Machine-learning estimates, not calculations

Formula; Symmetry; Case; Functional; Remark; Result
zinc-blende ZnSe; -; single Cl atom replacing Se as a nearest neighbour of an extra C atom between lattice sites; ML-HSE06; shallow levels aren't counted; transition level above valence band (0/-1) 2.28 eV
monoclinic ZrO2; P21/c; one Mn atom in an interstitial position and the O vacancy side by side; ML-predicted HSE06; shallow levels aren't counted; ε(+5/+4) referenced to the valence band edge 1.55 eV
4H-SiC; -; Pd substituting for Si adjacent to Pt occupying one C site; ML-estimated HSE06; shallow levels aren't counted; -1/-2 level, VBM-referenced 2.62 eV
diamond-cubic Ge; -; Sb_Ge-Se_Ge pair; surrogate HSE06; shallow levels aren't counted; +2/+1 ionization level above the VBM 0.26 eV